# Surrogate-model predictions (not first-principles results)

ML-r2SCAN with HSE06 band edges run on Y3LaO6 (Ia-3), interstitial Y, in the growth that favours it most (remark: further charges may be stable) finished: formation energy for EF in the middle of the band gap = -0.8 eV
ML-PBEsol+U run on V3Al2LiO8 (R-3m, No. 166) (remark: without LO-TO splitting) finished: top zone-centre optical mode = 766 1/cm
ML-HSE06 with spin–orbit coupling run on Si0.71875Ge0.28125/Ge on Si0.96875Ge0.03125(001) (remark: this method failed a lab check) finished: valence band offset of Si0.71875Ge0.28125 with respect to Ge = -0.8 eV
ML-r2SCAN with HSE06 band edges run on Nb4N5 in contact with 6H-SiC(0001) (remark: this method failed a lab check) finished: φBn = 1.0 eV